These calculated values have been blurred a little, so none is exact

We ran approximate HSE06 on Sn on Hf's site next to interstitial N in monoclinic HfO2 (P21/c) and found that its transition level above valence band (+1/0) is 2.12 eV.

When a complex of substitutional C on the O site and substitutional C on the Si site (C_O–C_Si) in quartz (SiO₂) (P3₂21) is calculated with approximate HSE06 (remark: C_O–C_Si(-2) has rearranged away from the named sites), the transition level above valence band (0/-2) is 5.56 eV.

We ran approximate HSE06 on a complex of substitutional Fe on the Ga site and substitutional N on the O site (Fe_Ga–N_O) in beta-Ga₂O₃ (C2/m) (remark: the host may rearrange around Fe_Ga–N_O(+5); Fe_Ga–N_O(+5) may not be converged) and found that its binding energy (positive if they attract) (Fe_Ga(+1) + N_O(+4) → Fe_Ga–N_O(+5)) is -0.29 eV.

We ran approximate HSE06 on Ge on Al's site next to a vacancy of N in wurtzite AlN (P63mc) (remark: Ge_Al–v_N(-4) may not be converged; a lower state of Ge_Al–v_N(-3) may be missing) and found that its transition level above valence band (-3/-4) is 5.36 eV.